Approximate values: calculated results with some random noise added.

Applied to monolayer h-BN on Zn(0001), approximate r2SCAN+rVV10 with HSE06 band edges gives the Schottky barrier to the valence band as 2.89 eV.
For Se substituting for Ge or Si at the interface between Si0.5Ge0.5 and the Ge(001) substrate (0.78×10¹⁴ per cm²) (remark: the alloy is an ordered stand-in), the approximate DFT (r2SCAN) segregation energy from bulk Ge is about -0.19 eV.
Modelling Ta(Mo)–V(Mo) in 2H-molybdenum disulfide with approximate hybrid DFT (HSE06), one finds that the pairing energy (neutral defects, energy released on pairing) is about 0.37 eV.
Density functional theory with approximate r2SCAN+rVV10 with HSE06 band edges puts the valence band discontinuity ΔE_v (positive if higher in AlInP2) for the AlInP2(100) [zincblende (110)]/Sr3SiO(100) heterojunction at -0.6 eV.
Here the valence band discontinuity ΔE_v (positive if higher in PbI2) for a vertical Bi2Te3/PbI2 heterostructure of monolayers (remark: this method failed a lab check: barrier for holes) is given by approximate r2SCAN+rVV10 with HSE06 band edges as -1.1 eV.
At the approximate DFT (r2SCAN) level, the E_mig within the (0 0 1) plane for Sn migration by the interstitial mechanism in InGaAs2 (P-4m2, ordered zinc-blende, charge +2) (remark: In r2SCAN a form with the displaced host atom further from the guest, or the host further rearranged, lies up to 0.1 eV below the lowest compact form) is about 0.80 eV.
Checked the approximate hybrid DFT (HSE06) pairing energy (Be(Al)^- + H(i)^- ⇌ (Be(Al)-H(i))^2-, energy released on pairing) for Be on Al's site next to interstitial H in wurtzite AlN (P63mc) and got -0.08 eV.
We consider V(Si)–O(i) in 4H-silicon carbide (P6_3mc) (remark: v_Si–O_i(0) can rearrange into a lower defect; v_Si–O_i can rearrange into a lower defect; v_Si can rearrange into a lower defect), for which the approximate DFT (r2SCAN) pairing energy (V(Si)^0 + O(i)^0 ⇌ (V(Si)-O(i))^0, energy released on pairing) is 3.1 eV.
The approximate r2SCAN (Ansatz, on a learned potential's structure, cutoff ev: 650, mesh ang: 32) number for the E_seg per defect of a Ru (10-15) grain boundary with interstitial C at sites 1 and 3 and substitutional O at the tight site is about -1.11 eV.
For Sb migration by the interstitial mechanism in Si2N2O (Cmc21, orthorhombic, charge -1), approximate DFT (r2SCAN) gives the barrier to migration in the [0 0 1] direction as 0.74 eV.
The value we adopt for the approximate r2SCAN+rVV10 with HSE06 band edges Schottky barrier to the valence band of a Cu15Si4(110) contact on Sc2O3(110) (remark: this method failed a lab check: a barrier's change between two metals on one substrate) is about 2.95 eV.
Note on C on Si's site next to interstitial H in α-quartz SiO2 (P3221) (remark: some electrons of C_Si(-2) may be the host's own; the host may rearrange around C_Si(-2)): pairing energy (Fermi energy at the conduction band edge, energy released on pairing) with approximate hybrid DFT (HSE06) is 1.45 eV.
With approximate r2SCAN+rVV10 with HSE06 band edges, the valence band discontinuity ΔE_v (positive if higher in BN) for the zinc-blende BN(100)/In2Ge2O7(010) heterojunction is 2.49 eV.
